Machine-learning estimates, not calculations

ML-HSE06 gives a Cuᵢ-Feᵢ pair in cubic GaAs (remark: shallow levels aren't counted) a transition level above valence band (+2/+1) of 0.41 eV.
ML-predicted r2SCAN predicts that Re hopping between interstitial positions in Si (Fd-3m) (diamond-cubic, net charge 0) has a migration barrier of 1.68 eV.
ML-predicted HSE06 predicts that Mo on Ga's site next to interstitial N in wurtzite GaN (P63mc) has a binding energy (positive if they attract) (Mo_Ga(0) + N_i(0) → Mo_Ga–N_i(0)) of 1.98 eV.
ML-HSE06 gives a C_As-Fᵢ pair in c-BAs a binding energy (positive if they attract) (Fermi level at the conduction band's bottom) of -0.25 eV.
ML-predicted r2SCAN gives Sc hopping between interstitial positions in Si₃N₄ (P6₃/m) (β-phase, triply positive) a migration barrier of 0.32 eV.
estimated r2SCAN predicts that Zr migration by the vacancy mechanism in TiC (Fm-3m) (rock-salt, on Ti's site, paired with a vacancy of Ti) has a migration barrier of 5.16 eV.
ML-predicted HSE06 gives a Kᵢ-Oᵢ pair in zinc-blende Si₀.₅Ge₀.₅ (F-43m) (an ordered alloy) a binding energy (positive if they attract) (K_i(+1) + O_i(0) → K_i–O_i(+1)) of 0.35 eV.
estimated HSE06 gives a Cl_C-Naᵢ pair in 4H-SiC a binding energy (positive if they attract) (between neutral defects) of 1.47 eV.
ML-HSE06 gives Ag on In's site next to Hf on In's site in bixbyite In2O3 (Ia-3) a binding energy (positive if they attract) (between neutral defects) of 2.03 eV.
ML-r2SCAN predicts that Sc migration by the vacancy mechanism in BeO (P63mc) (wurtzite, on Be's site, paired with a vacancy of Be, charge -1) has a migration barrier of 2.29 eV.
ML-HSE06 gives a C_B-Coᵢ pair in cubic BN (remark: shallow levels aren't counted) a transition level above valence band (+2/+1) of 3.22 eV.
estimated r2SCAN predicts that S hopping between interstitial positions in GeO₂ (P3₁21) (α-quartz, doubly negative) has a migration barrier of 0.48 eV.
surrogate HSE06 predicts that Se on O's site next to W on Ga's site in InGaZnO4 (P2/m) (an ordered alloy) has a binding energy (positive if they attract) (between neutral defects) of 0.11 eV.
ML-predicted HSE06 predicts that a C_O-P_Zr pair in ordered Hf₀.₅Zr₀.₅O₂ (Pc) (an ordered alloy) (remark: shallow levels aren't counted) has a transition level above valence band (+5/+3) of 2.64 eV.
surrogate r2SCAN predicts that N hopping between interstitial positions in calcium fluoride (CaF₂) (Fm-3m) (fluorite-type, triply positive) has a migration barrier of 1.02 eV.
estimated HSE06 gives a Fe_Y-Fe_Y pair in cubic Y₂O₃ a binding energy (positive if they attract) (between neutral defects) of 0.42 eV.